Estimates for ideal, clean interfaces

| formula | functional | remark | ideal work of separation (W_sep) [J/m²] |
|---|---|---|---|
| P63/mmc Zr2InN(0001) on Cmce Ga(001) | ML-predicted r2SCAN+rVV10 | - | 3.6 |
| TaN(10-10) (P-62m) on top of cubic FeNi3(111) | ML-predicted r2SCAN+rVV10 | - | 3.8 |
| bct In(110) on top of NaCl-type HoN(100) | ML-predicted r2SCAN+rVV10 | this method failed a lab check: work of separation | 1.2 |
| cubic LaSb(100) on top of cubic BAs(110) | ML-predicted r2SCAN+rVV10 | this method failed a lab check: work of separation | 0.9 |
| Pm-3m HoTl(100) on Fm-3m Yb(111) | ML-predicted r2SCAN+rVV10 | - | 2 |
| orthorhombic NiGe(011) on top of rhombohedral KBrO3(11-20) | ML-predicted r2SCAN+rVV10 | this method failed a lab check: work of separation | 1 |
| cubic Cu3Au(110) on top of tetragonal MnIr(112) | ML-predicted r2SCAN+rVV10 | - | 4.1 |
| orthorhombic BaPdS2(110) on top of rhombohedral AlF3(01-12) | ML-predicted r2SCAN+rVV10 | - | 0.3 |
| face-centered cubic Rh(110) on top of tetragonal NbP(103) | ML-predicted r2SCAN+rVV10 | - | 4.2 |
| hexagonal MnAs(10-10) on top of body-centered cubic V(100) | ML-predicted r2SCAN+rVV10 | - | 3.2 |
| α-Ta(110) on top of ferroelectric orthorhombic HfO2(110) | ML-predicted r2SCAN+rVV10 | this method failed a lab check: work of separation | 2.4 |
| cubic PtAl(100) on top of NaCl-type ThSe(100) | ML-predicted r2SCAN+rVV10 | - | 1.9 |
| R-3m AgInO2(11-20) on Pmc21 AlInN2(010) [wurtzite (10-10)] | ML-predicted r2SCAN+rVV10 | - | 2.4 |
| tetragonal YSi2(103) on top of monoclinic HgCdO2(11-1) | ML-predicted r2SCAN+rVV10 | this method failed a lab check: work of separation | 2 |
| cubic NbC(100) on top of trirutile MgSb2O6(100) | ML-predicted r2SCAN+rVV10 | this method failed a lab check: work of separation | 1.9 |
| Cmcm ScSi(001) on Pbcm CaNb2O4(010) | ML-predicted r2SCAN+rVV10 | this method failed a lab check: work of separation | 1 |
| B35 CoSn(0001) on top of cubic CdTe(111)A | ML-predicted r2SCAN+rVV10 | this method failed a lab check: work of separation | 1.5 |
| trirutile-type MgTa2O6(100) on top of cubic PbS(100) | ML-predicted r2SCAN+rVV10 | - | 0.4 |
| hexagonal Pt2Si3(0001) on top of orthorhombic NiGe(101) | ML-predicted r2SCAN+rVV10 | - | 2.6 |
| CaCu5-type YCo5(11-21) on top of hexagonal FeSn(0001) | ML-predicted r2SCAN+rVV10 | - | 3.4 |
| hexagonal Ti2AlC(0001) on top of tetragonal Nb3B2(111) | ML-predicted r2SCAN+rVV10 | - | 4.7 |
| γ-Sr2GeSe4(010) on top of monoclinic ZrS3(001) | ML-predicted r2SCAN+rVV10 | - | 0.3 |
| cubic Fe4N(100) on top of cubic ZnS(100) | ML-predicted r2SCAN+rVV10 | this method failed a lab check: work of separation | 2.7 |
| P-6m2 WN(10-10) on C2/c SrAl4O7(100) | ML-predicted r2SCAN+rVV10 | this method failed a lab check: work of separation | 0.9 |